Surrogate-model predictions for real and hypothetical materials:

Calculations on the La_K defect in tetragonal K2NiSnSe4 [I4/mcm, #140] (at the defect's most favorable μ limit) with ML-r2SCAN with HSE06 band edges (remark: further charges may be stable) yield a formation energy with the Fermi level at midgap of 1.4 eV.

Calculations on Cu2ScO4 [C2/c] with ML-r2SCAN and HSE06 yield an electronic dielectric constant of 6.6.

With an ML model of the study of adsorption in HSE06+D4 (starting from r2SCAN's structures), we obtain for hexagonal PoZr3 (11-22) [P6_3/mmc, #194] a CO adsorption energy (HSE06+D4) of -3.4 eV.

Calculations on rhombohedral Sc6SeO12 [R-3, #148] with ML-r2SCAN yield an electronic dielectric constant of 4.5.

With ML-r2SCAN with HSE06 band edges, we obtain for the Si (001)/RhGa interface, with S segregated at the interface (remark: this method failed a lab check) an electron injection barrier of 0.5 eV.

With ML-r2SCAN with hybrid band edges, we obtain for amorphous Ta0.9Si0.1O2.45 on Si (remark: a learned potential made the glass; this method failed a lab check) an electron tunneling barrier of 0.6 eV.

With ML-HSE06, we obtain for Cu5BeTe8Cl8 [Ibam] a predicted band gap of 0.7 eV.

Calculations on orthorhombic Ca2YTi4SbO14 [Cmmm, #65] with ML-r2SCAN (remark: without LO-TO splitting) yield a highest-frequency Γ mode without LO–TO splitting of 837 cm^-1.

Calculations on amorphous B32N44Si19C5 at 2.467 g/cm³ with ML-r2SCAN+rVV10 (remark: a learned potential made the glass) yield a formation energy per atom of -0.7 eV/atom.

Calculations on the V_Mn (q = 0) defect in orthorhombic Y3Mn2Sn7 [Cmmm, #65] (Mn-rich) with ML-r2SCAN yield a formation energy of 0.2 eV.

With ML-r2SCAN, we obtain for tetragonal Al3Ag4PdAu4 [I4mm, #107] a K0 of 129 GPa.

With ML-r2SCAN+rVV10 with HSE06 band edges, we obtain for the F_Te defect in cubic SrTe [Fm-3m, #225] (at the defect's most favorable μ limit) (remark: further charges may be stable) a formation energy with the Fermi level at midgap of 0.4 eV.

Calculations on orthorhombic AgLaSnS4 [Imma, #74] with ML-r2SCAN yield a me* of 0.20 m_e.

With ML-r2SCAN, we obtain for triclinic TiP [P-1, #2] a Drude plasma energy ħΩ_p of 2.6 eV.

Calculations on non-crystalline YAlOxNy (Y:Al = 70:30, O:N = 85:15) with ML-r2SCAN+rVV10 (remark: a learned potential made the glass) yield a gravimetric density of 4.6 g/cm³.

Calculations on monoclinic AgPtO3 (021) [C2/m, #12] with ML-r2SCAN yield a work function φ of 6.2 eV.

With ML-r2SCAN, we obtain for monoclinic Na3Zn2PdO6 [C2/m, #12] a K0 of 110 GPa.

Calculations on amorphous Mg41Se33Al26 oxide with ML-r2SCAN (remark: a learned potential made the glass) yield a formation energy per atom of -2.5 eV/atom.

Calculations on rhombohedral CaGa3(BO3)4 [R32, #155] with ML-r2SCAN yield a formation energy from the elements of -2.4 eV/atom.

With ML-PBEsol+U, we obtain for monoclinic SrFe2O4 [P2_1/c, #14] a static relative permittivity of 14.

With ML-r2SCAN+U, we obtain for Ca3La7Cr7Ti3O30 [P1] a K0 of 187 GPa.

With ML-r2SCAN with HSE06 band edges, we obtain for the Mg_N defect in monoclinic GaAl7N8 [Cm, #8] (at the defect's most favorable μ limit) (remark: further charges may be stable) a formation energy with the Fermi level at midgap of 6.6 eV.

With an ML model of a dielectric-dependent hybrid with spin–orbit coupling, we obtain for β-(AlxGa1−x)2O3 (x = 0.625)/β-Al1.25In0.5Ga0.25O3, coherently strained to (010)-oriented β-Al0.75Ga1.25O3 (remark: this method failed a lab check) a conduction band offset ΔEc (positive if lower in β-Al1.25Ga0.75O3) of -1.0 eV.

With ML-PBEsol, we obtain for cubic ScBi3Sb4 [I-43d, #220] a predicted band gap of 0.1 eV.